Machine-learning estimates, not calculations

Compound; Functional; Remark; Work of separation per unit area [J m-2]
P-6m2 MoP(0001) on Fm-3m AgBr(100); surrogate r²SCAN+rVV10; this method failed a lab check: work of separation; 2
P6/mmm ThNi2(10-10) on R3m GeTe(11-20); surrogate r²SCAN+rVV10; this method failed a lab check: work of separation; 3.1
Pnnm RuAs2(101) on Fm-3m PbSe(100); surrogate r²SCAN+rVV10; -; 1.1
Pmmn Cu3Al(001) on Pbam Ru5Si3(100); surrogate r²SCAN+rVV10; -; 3.9
R3m NiS(10-11) on Fm-3m Ni(100); surrogate r²SCAN+rVV10; -; 3.1
C2/m As2Te3(201) on F-43m ZnTe(110); surrogate r²SCAN+rVV10; -; 0.2
P63/mmc Pm(0001) on Cmcm BaPd(010); surrogate r²SCAN+rVV10; -; 1.3
P-6m2 TaN(10-11) on P63mc CdSe(0001)A; surrogate r²SCAN+rVV10; this method failed a lab check: work of separation; 2.7
C2/m Pt3Si(110) on P63mc GaN(10-10); surrogate r²SCAN+rVV10; this method failed a lab check: work of separation; 2.5
Fm-3m YB12(111) on I4/mmm Pa(101); surrogate r²SCAN+rVV10; -; 5.3
Fm-3m TaN(100) on R-3m Bi(01-12); surrogate r²SCAN+rVV10; -; 1.1
Fddd RuAl2(111) on Pn-3m Ag2O(100); surrogate r²SCAN+rVV10; -; 3.7